Surrogate-model predictions

formula, symmetry, system, functional, remark, result
hexagonal La2O3, -, Si_La substitutional defect immediately neighbouring one Na atom in place of a host La atom, ML-HSE06, -, energy released by the reaction Na_La(-2) + Si_La(+1) → Na_La–Si_La(-1) 0.47 eV
monoclinic HfO2, -, vacancy of O next to interstitial N, ML-predicted HSE06, -, "energy lowering upon pairing, v_O(+2) + N_i(-1) → v_O–N_i(+1) 2.39 eV"
wurtzite GaN, -, Y on the Ga sublattice adjacent to Si on the N sublattice, ML-HSE06, -, binding energy (positive if they attract) (Si_N(+3) + Y_Ga(0) → Si_N–Y_Ga(+3)) 0.87 eV
diamond-cubic Ge, Fd-3m, Sn on Ge's site next to interstitial C, surrogate HSE06, -, pair binding energy for a Fermi level at mid-gap 0.22 eV
cuprite (Cu2O), -, complex of Hf in place of one Cu atom and an In atom occupying a Cu site, ML-predicted HSE06, shallow levels aren't counted, thermodynamic charge transition level (+1/0) from the valence band 1.62 eV
tetragonal SrTiO3, -, nearest-neighbour configuration of a single P atom replacing O and one Cu atom in place of a host Ti atom, surrogate HSE06, -, binding energy (positive if they attract) (Cu_Ti(-2) + P_O(+5) → Cu_Ti–P_O(+3)) 2.01 eV
beta-Si3N4, P63/m, complex of Ge replacing a Si atom and N on the Si site, ML-estimated HSE06, -, energy gain upon Ge_Si(-2) + N_Si(-3) → Ge_Si–N_Si(-5) -0.66 eV
diamond, -, Si_C-C_i complex, ML-HSE06, -, association energy for Si_C(0) + C_i(-1) → Si_C–C_i(-1) 2.11 eV
α-quartz SiO2, P3221, complex of fluorine replacing an oxygen atom and strontium replacing a silicon atom, ML-estimated HSE06, -, binding energy for E_F pinned at the conduction band's bottom -0.03 eV
α-Al2O3, -, first-neighbour pair formed by Hf occupying one Al site and Re at a site normally held by Al, surrogate HSE06, -, energy gain upon Hf_Al(+1) + Re_Al(+2) → Hf_Al–Re_Al(+3) -0.69 eV
4H-SiC, P63mc, 1NN complex of one O atom in an interstitial position with one Pt atom in place of a host Si atom, ML-HSE06, -, binding energy (positive if they attract) (Pt_Si(-1) + O_i(0) → Pt_Si–O_i(-1)) 0.98 eV
"Hf0.5Zr0.5O2 in hafnia's polar orthorhombic form, with Hf and Zr in alternate (001) planes", -, Ta on Zr's site next to W on Zr's site, estimated HSE06, -, binding energy (positive if they attract) (Ta_Zr(+1) + W_Zr(+1) → Ta_Zr–W_Zr(+2)) 0.03 eV
fluorite-type CoSi2, -, Mg on the Si site paired with a Si vacancy, ML-estimated r2SCAN, -, migration barrier 2.11 eV
litharge-type SnO, -, Si occupying one Sn site immediately neighbouring the B_Sn substitutional defect, ML-predicted HSE06, -, complex binding energy for total charge 0 0.19 eV
"crystalline InGaZnO4, with Ga and Zn ordered in rows", -, Y substituting for Zn and a single Mg atom replacing Zn on neighbouring sites, ML-HSE06, -, binding energy when E_F lies at mid-gap 0.05 eV
MgO, Fm-3m, 1NN complex of the F-on-O substitution with substitutional Cl on the O site, ML-predicted HSE06, shallow levels aren't counted, thermodynamic +2/0 level above the valence band 6.15 eV
wurtzite AlN, P63mc, Be_Al substitutional defect next to substitutional Re on the Al site, ML-HSE06, -, association energy for Be_Al(-1) + Re_Al(+1) → Be_Al–Re_Al(0) 0.69 eV
bulk 2H-MoS2, -, empty Mo lattice site with Hf on the Mo sublattice as its nearest neighbour, surrogate HSE06, -, binding energy (positive if they attract) (Hf_Mo(-1) + v_Mo(-1) → Hf_Mo–v_Mo(-2)) 0.84 eV
orthorhombic Si2N2O, -, complex of a Na_Si substitution and a potassium atom at an interstitial site, estimated HSE06, -, fixed-charge binding energy for Na_Si(-2) + K_i(+1) → Na_Si–K_i(-1) 2.4 eV
fluorite CeO2, -, La_Ce-Cr_i pair, ML-HSE06, shallow levels aren't counted, +2/+1 charge-state transition energy above the VBM 2.14 eV
diamond cubic silicon, Fd-3m, defect pair of a vanadium interstitial and N at a substitutional site, ML-HSE06, shallow levels aren't counted, (+/0) CTL above the VBM 0.54 eV
2H-WS2, -, N on S's site next to Se on S's site, ML-predicted HSE06, shallow levels aren't counted, 0/-1 charge-state transition energy above the VBM 0.16 eV
tetragonal ZrO2, -, +1 state of In atom at an interstitial site, estimated r2SCAN, -, migration barrier 1.38 eV
h-BN, P63/mmc, Nb on B's site next to interstitial Mn, estimated HSE06, -, charge-conserving binding energy for Nb_B(+1) + Mn_i(+2) → Nb_B–Mn_i(+3) -0.46 eV
zinc-blende SiGe, -, "Sb on Si's site next to interstitial Co, an ordered alloy", estimated HSE06, -, neutral complex dissociation energy 0.19 eV
rutile GeO2, P42/mnm, Sb atom occupying a Ge site paired with Zn on the Ge site, ML-estimated HSE06, -, binding energy of the neutral pair 3.54 eV
ZnO, P63mc, "He interstitial [+2], wurtzite", ML-estimated r2SCAN, -, diffusion barrier 1.09 eV
zinc-blende GaAs, -, complex of F occupying one As site and interstitial Li at nearest-neighbour separation, ML-HSE06, shallow levels aren't counted, transition level below conduction band (+3/+1) 1.06 eV
zinc-blende CdTe, F-43m, Hf on the Cd sublattice as a nearest neighbour of Fe substituting for Cd, ML-predicted HSE06, -, E_B (neutral) 0.12 eV
"hafnon, HfSiO4", -, As substituting for O next to Cd in place of one Si atom, ML-predicted HSE06, -, binding energy associated with As_O(+2) + Cd_Si(-1) → As_O–Cd_Si(+1) 4.15 eV
wurtzite BeO, P63mc, Ga on O's site next to Y on Be's site, ML-estimated HSE06, shallow levels aren't counted, energy of the 0/-1 transition above the valence band top 5.82 eV